Estimated by a model fitted to DFT

{"formula": "monoclinic HfO2", "case": "Cr at an interstitial site with interstitial Cr as its nearest neighbour", "xc": "estimated HSE06", "binding energy associated with Cr_i(+1) + Cr_i(+1) → Cr_i–Cr_i(+2) [eV]": 0.37}